Machine-learning estimates, not calculations

ML-estimated r2SCAN+rVV10 predicts that hexagonal Ti2InN(10-10) deposited on L12 Ni3Si(110) has a work of interfacial separation of 2.88 J m-2.

ML-estimated r2SCAN+rVV10 predicts that orthorhombic FeAl6(001) deposited on hexagonal CdSe(10-10) (remark: this method failed a lab check: work of separation) has a work of interfacial separation of 1.07 J m-2.

ML-estimated r2SCAN+rVV10 predicts that Fd-3m YRh2(111) on Pm-3m HfRu(111) has a work of interfacial separation of 3.7 J m-2.

ML-estimated r2SCAN+rVV10 predicts that Pm-3m Ti3AlN(110) on Pm-3m LiTl(110) has a work of interfacial separation of 2.23 J m-2.

ML-estimated r2SCAN+rVV10 predicts that orthorhombic Cu2SnTe3(121) deposited on orthorhombic IrGe(011) has a work of interfacial separation of 1.57 J m-2.

ML-estimated r2SCAN+rVV10 gives Fm-3m Cu(111) on I41/amd Sn(101) a work of interfacial separation of 2.1 J m-2.

ML-estimated r2SCAN+rVV10 predicts that Pb(111) in contact with SrO-terminated SrTiO3(001) (remark: this method failed a lab check: a work of adhesion's change between two substrates) has a work of separation (WoS) of 0.47 J m-2.

ML-estimated r2SCAN+rVV10 predicts that Ag(111) on Al-ended AlB2(0001) (aluminium diboride structure) (remark: this method has passed no lab check, and failed one on pairs that react) has a work of separation (WoS) of 2.17 J m-2.